Machine-learning estimates, not calculations

orthorhombic Nb3B4(001)/A15 Nb3Au(100) junction by ML-estimated r²SCAN+rVV10 -> separation work 4.54 J m-2
cubic Fe(100)/orthorhombic V2C(110) junction by ML-estimated r²SCAN+rVV10 -> separation work 4.94 J m-2
cubic LaPt2(100)/β-WP2(021) junction by ML-estimated r²SCAN+rVV10 -> separation work 2.78 J m-2
R-3m HgIn(11-20) on Pm-3m CsHgF3(100) by ML-estimated r²SCAN+rVV10 (remark: this method failed a lab check: work of separation) -> separation work 1.35 J m-2
tetragonal Nb5Si3(101)/B2 TbMg(110) junction by ML-estimated r²SCAN+rVV10 -> separation work 2.47 J m-2
Pm-3m CsPbCl3(110) on Pnma NdRhO3(001) by ML-estimated r²SCAN+rVV10 -> separation work 1.11 J m-2
P63/mmc WSe2(0001) on P4/nmm LaOBr(001) by ML-estimated r²SCAN+rVV10 -> separation work 0.24 J m-2
P63/mmc Nb2GaC(0001) on Pnma IrGe(101) by ML-estimated r²SCAN+rVV10 -> separation work 4.73 J m-2
Pm-3m ZrIr3(100) on P-3m1 AgScSe2(10-12) by ML-estimated r²SCAN+rVV10 (remark: this method failed a lab check: work of separation) -> separation work 2.24 J m-2
tetragonal V3B2(100)/monoclinic MoO2(10-1) junction by ML-estimated r²SCAN+rVV10 -> separation work 3.27 J m-2
cubic SrF2(111)/wurtzite CuI(10-10) junction by ML-estimated r²SCAN+rVV10 -> separation work 0.32 J m-2
cubic BaMoO3(100)/TiSi2(010) [Fddd] junction by ML-estimated r²SCAN+rVV10 -> separation work 2.44 J m-2
TiSi-terminated Ti5Si3(10−11) (Mn5Si3 type) with an Y(0001) overlayer by ML-estimated r²SCAN+rVV10 (remark: this method has passed no lab check, and failed one on pairs that react) -> ideal work of separation (W_sep) 2.89 J m-2
trigonal CaO2H2(0001)/rhombohedral RbTmO2(0001) junction by ML-estimated r²SCAN+rVV10 -> separation work 0.35 J m-2
α-Al(100)/cubic Pd3Sn(111) junction by ML-estimated r²SCAN+rVV10 -> separation work 3.06 J m-2
cubic LaZn(100)/rhombohedral BaSnF6(10-10) junction by ML-estimated r²SCAN+rVV10 (remark: this method failed a lab check: work of separation) -> separation work 2.34 J m-2